These calculated values have been blurred a little, so none is exact

Diffusion of the N_S-V_S complex in zinc-blende ZnS [F4̄3m] (q = +1) was studied in approximate r2SCAN, where its energy barrier for three-dimensional migration equals 3.6 eV. Within approximate HSE06, the C_O-Y_Zr associate in monoclinic HZO [Pc] (an ordered alloy) (remark: the host may rearrange around C_O–Y_Zr(+3)) is found to have a (3+/2+) triple donor level above the valence band of 2.86 eV. Within approximate r2SCAN, diffusion of the Mg_Ti-V_Ti complex in hcp titanium [P6₃/mmc] is found to have a 2D migration barrier in the (0 0 1) plane of 0.3 eV. Within approximate HSE06, Al on Si's site next to Ti on Si's site in β-Si3N4 [P63/m] is found to have a pair binding energy (isolated defects minus complex) for p-type limit, E_F = E_v of -0.18 eV. The Zr_Hf-V_O associate in monoclinic hafnium oxide [P2₁/c] was studied in approximate HSE06, where its pair binding energy (isolated defects minus complex) for (Zr_Hf–V_O)′′ formed from Zr_Hf′ + V_O′ equals 0.39 eV. N on O's site next to interstitial H in Si2N2O [Cmc21] was studied in approximate HSE06, where its (+/0) donor level below the conduction band equals 6.51 eV. Within approximate HSE06, the N_O-N_O associate in anatase titanium dioxide (remark: a level of N_O–N_O may be missing) is found to have a (2+/2-) transition level above the valence band of 3.34 eV. The F_O-Hᵢ associate in zircon (ZrSiO₄) was studied in approximate HSE06, where its (2+/0) transition level above the valence band equals 3.38 eV. The Ca_Ga-Mn_Ga associate in gallium nitride was studied in approximate HSE06, where its pair binding energy (isolated defects minus complex) for (Ca_Ga–Mn_Ga)′ formed from Ca_Ga′ + Mn_Ga× equals -0.03 eV. Within approximate HSE06, the F_O-Hf_Zr associate in monoclinic zirconia is found to have a pair binding energy (isolated defects minus complex) for Fermi level at the host's own trapped hole's level of -0.12 eV. Within approximate HSE06, the Si_As-V_As associate in gallium arsenide (remark: v_As can rearrange into a lower defect) is found to have a pair binding energy (isolated defects minus complex) for (Si_As–V_As)′′ formed from Si_As′ + V_As′ of -0.31 eV. Diffusion of the Ti_Ge-V_Ge complex in rutile germanium dioxide [P4₂/mnm] (q = -4) was studied in approximate r2SCAN, where its E_m along [0 0 1] equals 3.44 eV. Within approximate HSE06, Ge on Al's site in α-Al2O3 [R-3c] is found to have a (+/-) transition level above the valence band of 6.23 eV. B migration by the vacancy mechanism in La2O3 [P-3m1] (hexagonal, on La's site, paired with a vacancy of La, charge -3) was studied in approximate r2SCAN, where its 2D migration barrier in the (0 0 1) plane equals 1.47 eV. Within approximate r2SCAN, Pᵢ migration in germanium (q = +1) is found to have an energy barrier for three-dimensional migration of 0.23 eV. Within approximate HSE06, the C_Si-F_C associate in 4H-silicon carbide is found to have a (-/3-) transition level above the valence band of 3.24 eV. Within approximate r2SCAN, Kᵢ migration in aluminum nitride (q = +1) (remark: r2SCAN's barrier changed by +0.34 eV from the smaller supercell to the larger, so it may not be converged in the cell's size) is found to have a 2D migration barrier in the (0 0 1) plane of 0.95 eV. Within approximate r2SCAN, Asᵢ migration in rutile tin dioxide [P4₂/mnm] (q = +5) is found to have an E_m along [0 0 1] of 1.09 eV. Ge on Y's site next to a vacancy of O in cubic Y2O3 [Ia-3] was studied in approximate HSE06, where its (2-/3-) triple acceptor level above the valence band equals 5.03 eV. Within approximate HSE06, the La_Hf-Si_Hf associate in zircon-type hafnium silicate (remark: the host may rearrange around La_Hf–Si_Hf(+1)) is found to have a (2+/+) double donor level below the conduction band of 6.9 eV. Within approximate HSE06, the B_N-Mg_B associate in hexagonal boron nitride is found to have a (+/0) donor level above the valence band of 2.64 eV. Heᵢ migration in silicon (q = 0) was studied in approximate HSE06, where its energy barrier for three-dimensional migration equals 0.68 eV. Within approximate HSE06, the Ca_La-Hᵢ associate in rhombohedral perovskite lanthanum aluminate is found to have a pair binding energy (isolated defects minus complex) for (Ca_La–Hᵢ)′′ formed from Ca_La′ + Hᵢ′ of 0.13 eV. Within approximate r2SCAN, Inᵢ migration in fluorite-type calcium fluoride [Fm3̄m] (q = +1) (remark: r2SCAN's barrier changed by -0.34 eV from the smaller supercell to the larger, so it may not be converged in the cell's size) is found to have an energy barrier for three-dimensional migration of 1.33 eV. The C_Si-Naᵢ associate in α-quartz silica [P3₂21] was studied in approximate HSE06 (remark: the host may rearrange around C_Si–Na_i(-1); C_Si–Na_i can rearrange into a lower defect; the host may rearrange around Na_i(-1)), where its pair binding energy (isolated defects minus complex) for (C_Si–Naᵢ)′ formed from C_Si× + Naᵢ′ equals 2.31 eV. Within approximate HSE06, the N_O-Hᵢ associate in alpha-tin monoxide is found to have a pair binding energy (isolated defects minus complex) for (N_O–Hᵢ)× formed from N_O′ + Hᵢ• of 0.92 eV. Within approximate HSE06, N_O in monoclinic IGZO [P2/m] (an ordered alloy) (remark: N_O(+5) may not be converged; N_O(+4) may not be converged) is found to have a (5+/4+) transition level above the valence band of -0.12 eV.